# Approximate values from a learned model (not first-principles results)

Formula; Space group; Case; Theory; Remark; Result
Lu6BaGe7O24; #11; -; ML-r2SCAN meta-GGA; -; bulk modulus B 106 GPa
(010)-oriented Ti2SrBa3O9 surface; #15; -; ML-r2SCAN+rVV10; -; valence band maximum below the vacuum level 3.73 eV
W2LuNaO8; #82; -; ML-r2SCAN meta-GGA; -; formation energy from the elements -2.74 eV/atom
CsLaCa2Se4; #10; -; ML-r2SCAN+rVV10; -; CBM effective mass 0.53 m_0
SnCdN2; #122; -; ML-r2SCAN+rVV10; -; average linear thermal expansion coefficient at 300 K 3.6 ppm/°C
amorphous Al0.37Sn0.28Ga0.27In0.08O1.64; -; -; ML-r2SCAN+rVV10; a learned potential made the glass; Young modulus 136 GPa
RbK2PbF8; P2/m; -; ML-r2SCAN meta-GGA; -; CBM effective mass 12.6 m_0
Ag2GeTeS2; #36; neutral missing Ag atom (V_{Ag}), silver chemical potential at its upper limit; ML-r2SCAN+rVV10; -; defect formation energy 0.55 eV
Os3In4; P21/m; -; ML-r2SCAN meta-GGA; -; modulus of rigidity 50 GPa
P-4m2 AlGaAs2(100) [zincblende (110)] with a P2/c InNbO4(010) overlayer; -; -; ML-r2SCAN+rVV10; this method failed a lab check; work of separation 1.21 J m-2
Nb2Nd2O7Cl2; #5; -; ML-r2SCAN meta-GGA; -; CBM effective mass 2.18 m_0
amorphous Ba0.73Si0.16La0.11O1.215; -; -; ML-r2SCAN+rVV10; a learned potential made the glass; E_form -3.11 eV/atom
(01-11)-oriented V2C surface; #164; -; ML-r2SCAN+rVV10; -; electron work function 4.69 eV
junction between HgxCd1−xS (x = 0.375) and InxAl1−xAs (x = 0.1875) (substrate: InP(001)); -; -; ML-HSE06+SOC; this method failed a lab check; hole barrier from Hg0.375Cd0.625S into In0.1875Al0.8125As -0.73 eV
amorphous Si0.58Sc0.42O1.79; -; -; ML-HSE06 hybrid DFT; a learned potential made the glass; estimated band gap including tail states 5.59 eV
amorphous As64La25Ti11 oxynitride with 20% N; -; -; an ML model of a learned potential; -; volumetric mass density 4.73 g/cm3
monolayer HfSe2 on In(101); -; -; ML-r2SCAN+rVV10 with HSE06 band edges; this method failed a lab check; φ_Bn 0.18 eV
Al0.0625Ga0.9375As0.4375Sb0.5625/InP on GaSb(001); -; -; ML-HSE06+SOC; this method failed a lab check; hole barrier from Al0.0625Ga0.9375As0.4375Sb0.5625 into InP 0.68 eV
Ga2NiSe4; #1; -; ML-r2SCAN+rVV10; without LO-TO splitting; highest phonon wavenumber at q = 0 (without LO–TO splitting) 279 1/cm
amorphous Ta0.59Ba0.18Ga0.12Ge0.11O2.055; -; -; ML-r2SCAN+rVV10; a learned potential made the glass; E_form -2.88 eV/atom
YTe; Fm-3m; -; ML-DFT (PBEsol); -; estimated band gap E_g 0.00 eV
Cd4ZnBe2Mg3Te10; #12; -; ML-r2SCAN and r2SCAN+rVV10; -; optical permittivity ε_opt 6.63
MgGa8In2; #123; -; ML-r2SCAN meta-GGA; -; modulus of rigidity 7.9 GPa
(100)-oriented Rb2Se5 surface; #15; from the bulk band edges; ML-HSE06 hybrid DFT; -; valence band maximum below the vacuum level 4.84 eV